Learned estimates of DFT results for known or invented materials (not calculations)

When LaCo3Ge2 [P63/mmc] is calculated with ML-r2SCAN, the predicted band gap is 0.0 eV.
When the (10-14) Ba4GeSi surface [R-3m] is calculated with an ML model of the study of adsorption in HSE06+D4 (starting from r2SCAN's structures), the adsorption energy of sulfur from HSE06 with the D4 dispersion correction is -2.8 eV.
When the (001) Sb2ZrS5 surface [Pnma] (from the bulk band edges) is calculated with ML-r2SCAN, the ionization potential (IP) is 5.9 eV.
When the (103) surface of Y2TiO2 [I4/mmm] is calculated with ML-RPBE, the adsorption energy of CO calculated with the RPBE functional is -2.4 eV.
When amorphous (P2O5)0.905(SnO2)0.095 is calculated with ML-r2SCAN+rVV10 (remark: a learned potential made the glass), the Young's modulus E is 55 GPa.
When the LaInO3/BaSnO3 interface (substrate: YScO3(001)) is calculated with an ML model of a dielectric-dependent hybrid+SOC (remark: this method failed a lab check), the conduction band offset (BaSnO3 relative to LaInO3) is -2.2 eV.
We ran ML-r2SCAN+rVV10 with HSE06 band edges on R3m NiS(11-20) on Pnma LaLuO3(100) (remark: this method failed a lab check) and found that its electron barrier height is 4.0 eV.
We ran ML-r2SCAN+rVV10 on an IrO2(110) contact to ML phosphorene and found that its unrelaxed work of adhesion is 2.6 J m⁻².
When amorphous Al0.8Ga0.2O1.5/ML WSe2 is calculated with ML-r2SCAN with hybrid band edges (remark: a learned potential made the glass; this method failed a lab check), the conduction-band offset ΔEc (barrier for electrons) is 0.7 eV.
We ran ML-PBEsol on Co5Se8 [F-43m] and found that its ρ(300 K) is 102 μΩ-cm.
We ran ML-r2SCAN+U on CdFe7Tc2Ge6Te24 [P21/c] and found that its enthalpy of formation is -0.1 eV atom⁻¹.
When amorphous Si43Ni38P19 oxide is calculated with ML-r2SCAN+rVV10 (remark: a learned potential made the glass), the formation energy relative to the pure elements is -2.5 eV atom⁻¹.
When Mg2ZnAl3 [P63/mmc] is calculated with ML-r2SCAN, the bulk modulus B is 70 GPa.
We ran ML-r2SCAN on Sr2MgAu4Al3 [P-4m2] and found that its bare plasma frequency ωpl is 4.8 eV.
We ran ML-r2SCAN on Li6ZnSiSbP3 [P63mc] and found that its optical permittivity ε_opt is 8.
We ran ML-r2SCAN+rVV10 on C12H8InN4O2 [P21/c] and found that its enthalpy of formation is -0.1 eV atom⁻¹.